Output of a DFT surrogate for real and hypothetical materials

Formula & Space group & Method & Magnitude of the valence-band spin splitting [meV] \\
\hline
Tl₂PdCl₃F & Amm2, orthorhombic & ML-r²SCAN + spin-orbit coupling & 0.04 \\
LiBeCdH₅ & P1̄, triclinic & ML-r²SCAN + spin-orbit coupling & 0.00 \\
K₂CdSnO₄ & P2₁, monoclinic & ML-r²SCAN + spin-orbit coupling & 0.16 \\
Sr₂Cd(BO₃)₂ & R3̄m, rhombohedral & ML-r²SCAN + spin-orbit coupling & 0.00 \\
Ge₁₀H₈At₂N₂S₂Si & P1̄, triclinic & ML-r²SCAN + spin-orbit coupling & 0.00 \\
cubic antiperovskite Na₃HTe & - & ML-r²SCAN + spin-orbit coupling & 0.00 \\
C₁₀H₁₈MgN₁₂O₆ & P1̄, triclinic & ML-r²SCAN + spin-orbit coupling & 0.00 \\
ordered Rb₁.₅Na₀.₅ThO₃ & C2/m, monoclinic & ML-r²SCAN + spin-orbit coupling & 0.00 \\
La₂GeBrF & P3m1, trigonal & ML-r²SCAN + spin-orbit coupling & 0.38 \\
Hf₂V₂Ag₅BiO₁₃ & Cmmm, orthorhombic & ML-r²SCAN + spin-orbit coupling & 0.00 \\
AuV₃O₉ & C2/c, monoclinic & ML-r²SCAN + spin-orbit coupling & 0.00 \\
RhSbS4 & P21/c & ML-r²SCAN + spin-orbit coupling & 0.00 \\
Ni3Y2O5F2 & I4/mmm & ML-r²SCAN + spin-orbit coupling & 0.00 \\
Rb3IrH6 & Fm-3m & ML-r²SCAN + spin-orbit coupling & 0.00 \\
Ca(AsF6)2 & I-42d & ML-r²SCAN + spin-orbit coupling & 0.02 \\
Hf₇Re₂H₁₀C₇Cl₄O₄ & P2₁/c, monoclinic & ML-r²SCAN + spin-orbit coupling & 0.00 \\
Zn2ZrTiGe2O10 & P-1 & ML-r²SCAN + spin-orbit coupling & 0.00 \\
Tl2AgGa3F12 & R32 & ML-r²SCAN + spin-orbit coupling & 7.49 \\
SbAlF₆ & Pm, monoclinic & ML-r²SCAN + spin-orbit coupling & 1.07 \\
KWO₂F₃ & Imma, orthorhombic & ML-r²SCAN + spin-orbit coupling & 0.00 \\
LiMoO₂(PO₄) & P1̄, triclinic & ML-r²SCAN + spin-orbit coupling & 0.00 \\
In2GaSbSe6 & C2/c & ML-r²SCAN + spin-orbit coupling & 0.00 \\
Mg₃Si₂Te₆ & R3̄, rhombohedral & ML-r²SCAN + spin-orbit coupling & 0.00 \\
Cs4ScNb2Ge4SbSe5 & C2/m & ML-r²SCAN + spin-orbit coupling & 0.00 \\
CsFe(HAsO₄)₂ & P1̄, triclinic & ML-r²SCAN + spin-orbit coupling & 0.00 \\
La₆IrO₁₂ & R3̄, rhombohedral & ML-r²SCAN + spin-orbit coupling & 0.00 \\
MgIn₂SnN₄ & Pc, monoclinic & ML-r²SCAN + spin-orbit coupling & 0.00 \\
ordered Cs₀.₂₅Rb₀.₂₅K₀.₅Br & P2/m, monoclinic & ML-r²SCAN + spin-orbit coupling & 0.00 \\
Y₈VCuO₁₂F₈ & Imm2, orthorhombic & ML-r²SCAN + spin-orbit coupling & 0.45 \\
C₉H₁₁AlO₂S & P1̄, triclinic & ML-r²SCAN + spin-orbit coupling & 0.00 \\
Na3PaSn2Se6 & C2/m & ML-r²SCAN + spin-orbit coupling & 0.00 \\
Cs₂Na₃WCl₂O₇F₇ & I4̄2m, tetragonal & ML-r²SCAN + spin-orbit coupling & 0.07 \\